Approximate values from a learned model for known or invented materials (not simulated directly).

crystal & symmetry & method & RI \\
\hline
ZnCdSeS & R3m, no. 160 & ML-HSEsol, of the electrons alone, at long wavelengths & 2.39 \\
SrAlGe5O2N7 & P1 & ML-DFT (r2SCAN) & 2.07 \\
holmia (Ho2O3) & P-3m1, no. 164 & ML-DFT (r2SCAN) & 2.04 \\
LiGaTiGeO6 & Cm, no. 8 & ML-PBEsol, of the electrons alone, at long wavelengths & 2.17 \\
MgHf2O4 & I41/a & ML-DFT (r2SCAN) & 2.63 \\
RaAg2Se2 & I41/amd & ML-hybrid DFT (HSE06) & 2.31 \\
ZnNi2O6 & P-31m & ML-r²SCAN and HSE06 & 2.94 \\
Bi2MgPtO6 & P21/c & ML-hybrid DFT (HSE06) & 2.45 \\
Li3Ta2Fe2CoO11 & P4_2/mnm, no. 136 & ML-HSE06, on the structure from r²SCAN+U, of the electrons alone, at long wavelengths & 2.16 \\
LiFeP2S7 & P2_1, no. 4 & ML-r²SCAN+U and HSE06 & 2.26 \\
rubidium hexafluorocobaltate(III) (Rb3CoF6) & C2/m, no. 12 & ML-r²SCAN+U and HSE06 & 1.457 \\
Zn2InSb3Te4S4 & R-3 & ML-hybrid DFT (HSE06) & 3.45 \\
CdAuF5 & P-1 & ML-DFT (r2SCAN) & 1.643 \\
Bi2O2ICl & P4mm, no. 99 & ML-r²SCAN, of the electrons alone, at long wavelengths & 2.51 \\
DyBi2O4I & P-1 & ML-DFT (r2SCAN) & 2.39 \\
Na2Sr2Si5O13 & P-1, no. 2 & ML-hybrid DFT (HSE06) & 1.555 \\
ordered Mg0.75Zn0.25Te & P-4m2, no. 115 & ML-hybrid DFT (HSE06) & 2.34 \\
Rb3K3HgF8 & P-1 & ML-hybrid DFT (HSE06) & 1.417 \\
La2Gd2Cu2MnO10 & P2_1/c, no. 14 & ML-HSE06, on the structure from r²SCAN+U, of the electrons alone, at long wavelengths & 2.34 \\
ZnAl2SiN4 & I-42m, no. 121 & ML-DFT (r2SCAN) & 2.13 \\
PbHf3O8 & P-1, no. 2 & ML-DFT (r2SCAN) & 2.24 \\
baghdadite (Ca3ZrSi2O9) & - & ML-r²SCAN0, of the electrons alone, at long wavelengths & 1.71 \\
YCr4O4F6 & P-1, no. 2 & ML-r²SCAN+rVV10 and HSE06 & 1.88 \\
Y3Ga5O12 & Ia-3d & ML-r²SCAN and HSE06 & 1.91 \\